Neural-network predictions for real and hypothetical materials (not first-principles results)

Q: What does ML-r2SCAN give for YbLiS2 (No. 166)?
A: The elastic constant (C44) is 24.2 GPa.

Q: What does ML-r2SCAN give for Sr2Ca5Ga4SiAu7 (P-6m2)?
A: The absorption of a small sphere in water (700 to 1350 nm) is 6.11 μm²/μm³.

Task: estimate the ML-r2SCAN+rVV10 result for Ag4Sr2Sb3As (No. 115).
Answer: elastic constant (C11) 83 GPa

Q: What does ML-r2SCAN give for YBr3 (Pnma)?
A: The Debye temperature of the mean phonon frequency is 221 K.

Q: What does ML-r2SCAN+rVV10 with HSE06 band edges give for a film of TaB2(10-12) on PrNbO4(010) (remark: this method failed a lab check; 4f levels left out)?
A: The hole barrier is 4.49 eV.

Task: estimate the ML-r2SCAN result for GeC2N4 (No. 224).
Answer: estimated least direct gap slope with log volume -3.57 eV

Task: estimate the ML-r2SCAN result for Ir5Te4 (C2/m).
Answer: largest spin moment within a sphere 0.34 μB

Task: estimate the ML-r2SCAN+rVV10 result for LaMgSr2S4 (No. 10).
Answer: resistivity times mean free path along best axis 27.3 ×10⁻¹⁶ Ω m²